- CaCuTe (space group P6$_{3}$/mmc), Te interstitial: ML-HSE06 hybrid DFT (remark: further charges may be stable) charge-state transition level (1-/0) referenced to the VBM 0.51 eV
- Mo, dilute-limit Cr incorporation: ML-r2SCAN meta-GGA enthalpy of solution from the pure element 0.20 eV